Learned estimates of DFT results for materials that may not exist (not calculations):

[ML-r2SCAN] AlInPd14S8O8 (C2/c): energy of cohesion = 4.21 eV per atom
[ML-r2SCAN+rVV10] Y2WPd (Fm-3m): energy of cohesion = 5.37 eV per atom
[ML-r2SCAN] Ti3Se4 (C2/m): energy of cohesion = 4.79 eV per atom
[ML-r2SCAN] Sc6In2C (P4/mmm): energy of cohesion = 4.66 eV per atom